Estimated by a model fitted to DFT

Task: estimate the estimated r2SCAN result for vacancy-mediated Ba diffusion in TiC (Fm-3m) (rock-salt, on C's site, paired with a vacancy of C).
Answer: diffusion barrier 4.75 eV

Q: What does ML-predicted HSE06 give for As on N's site next to interstitial Cu in orthorhombic Si2N2O (remark: shallow levels aren't counted)?
A: The thermodynamic +2/+1 level above the valence band is 0.64 eV.

Q: What does estimated HSE06 give for a single Ta atom replacing Sn with the S_O substitutional defect as its nearest neighbour in rutile SnO2 (P42/mnm)?
A: The binding energy (positive if they attract) (S_O(+4) + Ta_Sn(+1) → S_O–Ta_Sn(+5)) is -0.89 eV.

Q: What does ML-HSE06 give for a complex of Ta on the Cd sublattice and one Ga atom in place of a host Te atom at nearest-neighbour separation in zinc-blende CdTe (remark: shallow levels aren't counted)?
A: The +1/0 level relative to the VBM is 0.2 eV.

Task: estimate the ML-r2SCAN result for the +2 state of He interstitial in Al2O3 (R-3c) (corundum).
Answer: activation energy for migration 2.46 eV

Q: What does surrogate HSE06 give for a complex of a cobalt atom at an interstitial site and an extra, interstitial nitrogen atom in diamond cubic Si?
A: The binding energy evaluated at mid-gap is 1.27 eV.

Task: estimate the surrogate r2SCAN result for interstitial germanium diffusion in TiO2 (P42/mnm) (rutile, charge +2).
Answer: migration energy 0.9 eV

Task: estimate the ML-predicted HSE06 result for Al substituting for Hf next to P occupying one O site in monoclinic HfO2 (remark: shallow levels aren't counted).
Answer: ε(+6/+4) referenced to the valence band edge 1.21 eV

Q: What does ML-HSE06 give for Si substituting for S in the first coordination shell of Na substituting for W in bulk 2H-WS2 (remark: shallow levels aren't counted)?
A: The transition level below conduction band (+1/0) is 1.25 eV.

Q: What does ML-predicted HSE06 give for the nearest-neighbour pair of Cl on the As sublattice and Mg substituting for Ga in zinc-blende GaAs (remark: shallow levels aren't counted)?
A: The +1/-1 level below the conduction band minimum is 0.12 eV.

Q: What does estimated r2SCAN give for the Cd_Si-V_Si pair carrying total charge 0 in SiC (4H)?
A: The long-range migration barrier is 4.76 eV.

Q: What does surrogate HSE06 give for substitutional Na on the Si site as a nearest neighbour of a single K interstitial in α-quartz SiO2 (P3221) (remark: shallow levels aren't counted)?
A: The transition level for 0/-1 relative to the VBM is 2.7 eV.

Task: estimate the ML-estimated HSE06 result for Mn on interstitial sites [+1] in Si3N4 (β-phase).
Answer: migration barrier 0.2 eV

Task: estimate the ML-estimated HSE06 result for the nearest-neighbour pair of a vacancy left by a missing O atom and a single Te atom replacing O in cubic In2O3 (remark: shallow levels aren't counted).
Answer: energy of the +8/+6 transition above the valence band top 0.14 eV

Task: estimate the ML-r2SCAN result for vacancy-assisted P on Ga sites (with V_Ga) carrying total charge -1 in Ga2O3 (C2/m) (β-phase).
Answer: migration energy 3.59 eV

Task: estimate the surrogate HSE06 result for a complex of Ca substituting for Al and a Ca atom occupying an Al site in zinc-blende AlAs (F-43m).
Answer: binding energy (positive if they attract) (Ca_Al(-1) + Ca_Al(-1) → Ca_Al–Ca_Al(-2)) -0.4 eV

Q: What does ML-estimated HSE06 give for interstitial C next to interstitial Li in m-ZrO2?
A: The binding energy (positive if they attract) (between neutral defects) is 2.09 eV.

Q: What does estimated HSE06 give for the B_Ga-Zr_Ga pair in wurtzite GaN?
A: The pair binding energy (B_Ga(0) + Zr_Ga(+1) → B_Ga–Zr_Ga(+1)) is 0.16 eV.

Task: estimate the ML-estimated r2SCAN result for K migration by the vacancy mechanism in Ru (P63/mmc) (hcp, on Ru's site, paired with a vacancy of Ru).
Answer: migration barrier 2.53 eV

Q: What does ML-predicted HSE06 give for Al occupying one Zr site immediately neighbouring Fe substituting for Zr in HfZrO4 (Pc) (an ordered alloy) (remark: shallow levels aren't counted)?
A: The energy of the 0/-1 transition below the conduction band bottom is 4.38 eV.

Task: estimate the ML-predicted HSE06 result for the Mo-on-Ga substitution and Cl occupying one P site on neighbouring sites in zinc-blende GaP.
Answer: energy gain upon Cl_P(+1) + Mo_Ga(0) → Cl_P–Mo_Ga(+1) 1.25 eV

Q: What does estimated HSE06 give for the Ge_C-In_C complex in diamond (C) (remark: shallow levels aren't counted)?
A: The transition level for 0/-1 relative to the VBM is 3.11 eV.

Task: estimate the estimated HSE06 result for the nearest-neighbour pair of one Y atom in place of a host Al atom and As substituting for N in wurtzite AlN.
Answer: binding energy (positive if they attract) (As_N(+2) + Y_Al(0) → As_N–Y_Al(+2)) 0.56 eV

Task: estimate the ML-predicted HSE06 result for vacancy-assisted Si on Ga sites (with V_Ga), q = -1 in zinc-blende GaSb.
Answer: migration barrier 1.83 eV

Task: estimate the ML-predicted r2SCAN result for mobile interstitial Si with charge 0 in rhombohedral LiTaO3.
Answer: migration energy 0.96 eV

Task: estimate the ML-HSE06 result for Sc on Zr's site next to Sc on Zr's site in zircon, ZrSiO4.
Answer: binding energy (positive if they attract) (Sc_Zr(0) + Sc_Zr(0) → Sc_Zr–Sc_Zr(0)) 0.55 eV

Q: What does estimated HSE06 give for tellurium in place of one oxygen atom paired with a fluorine interstitial in hexagonal La2O3?
A: The charge-conserving binding energy for Te_O(-2) + F_i(-1) → Te_O–F_i(-3) is 0.53 eV.

Task: estimate the estimated HSE06 result for substitutional hafnium on the yttrium site neighboring the vanadium interstitial in cubic yttrium oxide (Ia-3, No. 206).
Answer: complex binding energy (Hf_Y (q = -1) + vanadium_i (q = -1) ⇌ (Hf_Y-vanadium_i) (q = -2), positive means attraction) 0.58 eV

Q: What does ML-HSE06 give for an extra, interstitial beryllium atom beside indium substituting for germanium in germanium?
A: The association energy for In_Ge(-1) + Be_i(+2) → In_Ge–Be_i(+1) is 0.86 eV.

Q: What does estimated HSE06 give for the Cu_i defect and a single Ca atom replacing In on neighbouring sites in zinc-blende InP (F-43m)?
A: The binding energy in the neutral charge state is 1.84 eV.

Q: What does surrogate HSE06 give for the O_S substitutional defect and substitutional Sn on the Mo site on neighbouring sites in bulk 2H-MoS2?
A: The energy released by the reaction O_S(0) + Sn_Mo(-2) → O_S–Sn_Mo(-2) is 0.29 eV.

Q: What does ML-HSE06 give for an extra N atom between lattice sites paired with Sc occupying one Zn site at nearest-neighbour distance in wurtzite ZnO (P63mc) (remark: shallow levels aren't counted)?
A: The (+1/0) level measured from the valence band maximum is 1.02 eV.